# ML estimates for possibly hypothetical materials (not calculations)

We ran ML-RPBE on the (100) Co$_6$Ga$_2$Be$_3$Ta$_2$Hf$_5$ surface in Fm$\bar{3}$m and found that its RPBE adsorption energy of O is -2.79 eV. We ran ML-DFT-r2SCAN on Rh5Sn3 in Pbam and found that its ΔE$_f$ is -0.39 eV atom⁻¹. We ran ML-r2SCAN+rVV10 on tetragonal Ba$_2$OTe(001) on a hexagonal WS$_2$(0001) substrate (remark: this method failed a lab check) and found that its ideal work of separation (W$_{sep}$) is 0.35 J m-2. We ran an ML model of a dielectric-dependent hybrid + SOC on LaAl0.75Sc0.25O3/LaAl0.25In0.75O3 on SrHfO3(001) (remark: this method failed a lab check) and found that its ΔE$_c$ (LaAl$_{0.25}$In$_{0.75}$O$_3$ relative to LaAl$_{0.75}$Sc$_{0.25}$O$_3$) is -0.41 eV. When Ti$_6$Sb$_4$N in C2 is calculated with ML-DFT-HSE06, the estimated electronic band gap is 0.00 eV. We ran ML-DFT-r2SCAN on AgYSe2 in P212121 and found that its electron effective mass m* is 0.88 m0. We ran ML-HSE06 + SOC on the In$_{0.5}$Ga$_{0.5}$P/AlAs heterojunction, coherently strained to (001)-oriented GaAs$_{0.75}$Sb$_{0.25}$ (remark: this method failed a lab check) and found that its ΔE$_v$ (In$_{0.5}$Ga$_{0.5}$P relative to AlAs) is 0.11 eV. When the CaTiO$_3$(100) (orthorhombic perovskite type)–Au(111) interface is calculated with ML-r2SCAN+rVV10 with HSE06 band edges, the n-type SBH is 0.73 eV. We ran ML-r2SCAN+rVV10 with HSE06 band edges on single-layer Bi$_2$Se$_3$ in contact with Nb$_2$CS$_2$ (remark: this method failed a lab check) and found that its n-type SBH is 0.17 eV. We ran ML-r2SCAN+rVV10 on single-layer WSSe (S side down) in contact with Ru(0001) and found that its unrelaxed work of separation W$_{sep}$ is 1.46 J m-2. When amorphous Si$_{0.6}$Ta$_{0.4}$O$_{1.86}$N$_{0.23}$ is calculated with an ML model of a learned potential, the mass density (ρ) is 4.27 g/cm^3. When In$_3$Zn$_2$Mn$_2$ in Pnma is calculated with ML-DFT-r2SCAN, the G is 35.0 GPa. When WVScO$_7$ in P2$_1$/c is calculated with ML-r2SCAN+U (remark: without LO-TO splitting), the highest Γ-point phonon frequency is 1041 cm⁻¹. We ran ML-r2SCAN+rVV10 with HSE06 band edges on trigonal CaMg$_2$As$_2$(0001) with a cubic HfRu(111) overlayer (remark: this method failed a lab check) and found that its n-type SBH is 0.68 eV. We ran ML-DFT-r2SCAN on ScLa$_3$O$_6$ in R$\bar{3}$ and found that its hole effective mass m$_h$* is 4.9 m0. When a neutral La vacancy in LaBi3O6 in I-42m (La-rich) is calculated with ML-DFT-r2SCAN, the formation enthalpy is 11.93 eV. We ran ML-r2SCAN+rVV10 on Fe(110) on YAlO3(001) (orthorhombic perovskite structure) (remark: this method failed a lab check) and found that its separation work is 1.88 J m-2. When the TiZn$_3$/InP(001) contact is calculated with ML-DFT-r2SCAN, the areal energy density of the interface is 0.30 J m-2. We ran ML-DFT-r2SCAN on amorphous Nb$_2$O$_5$–GeO$_2$–SiO$_2$–MgO (52.7 mol% Nb$_2$O$_5$, 22.9 mol% GeO$_2$, 12.2 mol% SiO$_2$, 12.2 mol% MgO) (remark: a learned potential made the glass) and found that its low-frequency dielectric constant is 16.5. When bilayer MnSe is calculated with ML-r2SCAN+rVV10 (remark: this method failed a lab check), the work of adhesion (W$_{ad}$) is 0.350 J m-2. When the antifluorite Li$_2$O(111)/cubic Si(110) heterointerface, coincidence cell 4 is calculated with ML-r2SCAN+rVV10 with HSE06 band edges, the ΔE$_v$ (Li$_2$O relative to Si) is -1.10 eV. When BaBi2Se4 in Imma is calculated with ML-DFT-r2SCAN, the optical dielectric constant calculated with r2SCAN is 11.1. When TaTi$_2$Fe in Cmcm is calculated with ML-r2SCAN, from the Fermi surface, the mean plasma frequency is 3.18 eV. When amorphous Ti72W19In9 oxide is calculated with ML-r2SCAN+rVV10 (remark: a learned potential made the glass), the modulus of elasticity is 94 GPa.